Machine-learning estimates, not calculations

| Crystal | Method | W_sep [J/m2] |
|---|---|---|
| CsH(110)/Sr₂Ta₂O₇(010) interface | ML-predicted r²SCAN+rVV10 | 0.61 |